# Machine-learning estimates for materials that may not exist (not simulated directly)

We ran ML-r2SCAN+U on Cs2VF4 (space group I4/mmm) (at 300 K) and found that its kL (no isotope scattering) is 2.39 W/m·K.

When Cs3YBi2 (space group Ibam) (at 300 K) is calculated with ML-r2SCAN, the kL (no isotope scattering) is 0.43 W/m·K.

When Rb2ZnSnTe4 (space group I-42m) (temperature: 300) is calculated with ML-r2SCAN+rVV10, the isotopically pure average lattice thermal conductivity at room temperature (r2SCAN, BTE) is 1.27 W/m·K.

We ran ML-r2SCAN on Ca2FeOsO6 (space group Cmc21) and found that its isotopically pure average lattice thermal conductivity at room temperature (r2SCAN, BTE) is 4.4 W/m·K.

We ran ML-r2SCAN+U on In24PaV7O56 (space group Fmm2) (at 300 K) and found that its kL (no isotope scattering) is 2.62 W/m·K.

When SrLaAuSe3 (space group Pnma) is calculated with ML-r2SCAN+rVV10, the isotopically pure average lattice thermal conductivity at room temperature (r2SCAN, BTE) is 0.78 W/m·K.

We ran ML-r2SCAN+rVV10 on Se8S (space group P2/c) (at 300 K) and found that its kL (no isotope scattering) is 0.84 W/m·K.

When Zn4OS3 (space group Pmm2) (temperature: 300) is calculated with ML-r2SCAN+rVV10, the isotopically pure average lattice thermal conductivity at room temperature (r2SCAN, BTE) is 16.5 W/m·K.

When NaDyO2 (space group C2/c) (at 300 K) is calculated with ML-r2SCAN, the kL (no isotope scattering) is 5.0 W/m·K.

We ran ML-r2SCAN+rVV10 on Bi2Sb2Te3S3 (space group R3) (at 300 K) and found that its kL (no isotope scattering) is 1.28 W/m·K.

When Ni2HfO4 (space group C2/m) is calculated with ML-r2SCAN, the isotopically pure average lattice thermal conductivity at room temperature (r2SCAN, BTE) is 10.9 W/m·K.

When K4Dy3BiSe8 (space group R-3m) (at 300 K) is calculated with ML-r2SCAN+rVV10, the kL (no isotope scattering) is 2.28 W/m·K.

We ran ML-r2SCAN on LaIr3S6 (space group P21/m) (at 300 K) and found that its kL (no isotope scattering) is 8.0 W/m·K.

We ran ML-r2SCAN on Bi2Mo2O7(TeO3)2 (space group P-1) (at 300 K) and found that its kL (no isotope scattering) is 1.50 W/m·K.

When GaSiSe3 (space group P-31m) (at 300 K) is calculated with ML-r2SCAN+rVV10, the kL (no isotope scattering) is 2.31 W/m·K.

We ran ML-r2SCAN on Sr3CaV16Ag8O48 (space group P2/c) (at 300 K) and found that its kL (no isotope scattering) is 0.95 W/m·K.

We ran ML-r2SCAN on Cu3F8 (space group P21/c) (at 300 K) and found that its kL (no isotope scattering) is 2.47 W/m·K.

We ran ML-r2SCAN+rVV10 on FeIn2AsTe2 (space group I-4m2) and found that its isotopically pure average lattice thermal conductivity at room temperature (r2SCAN, BTE) is 6.7 W/m·K.

When GeRuO3 (space group P21/c) (at 300 K) is calculated with ML-r2SCAN, the kL (no isotope scattering) is 15.8 W/m·K.

We ran ML-r2SCAN+rVV10 on MgHgCd2Se4 (space group I-42m) (at 300 K) and found that its kL (no isotope scattering) is 1.31 W/m·K.

When BaTb2Te4 (space group Pnma) is calculated with ML-r2SCAN, the isotopically pure average lattice thermal conductivity at room temperature (r2SCAN, BTE) is 1.48 W/m·K.

We ran ML-r2SCAN+rVV10 on AgGaSiSe4 (space group I-4) (at 300 K) and found that its kL (no isotope scattering) is 2.21 W/m·K.

We ran ML-r2SCAN+rVV10 on MgAlH5 (space group C2221) and found that its isotopically pure average lattice thermal conductivity at room temperature (r2SCAN, BTE) is 18.7 W/m·K.

We ran ML-r2SCAN on In31GaO48 (space group R3) and found that its isotopically pure average lattice thermal conductivity at room temperature (r2SCAN, BTE) is 7.9 W/m·K.